# ML estimates for known or invented materials

interface between Ga(010) and TiC(110) by ML-r2SCAN+rVV10 (remark: this method failed a lab check) -> work of separation 3.2 J/m²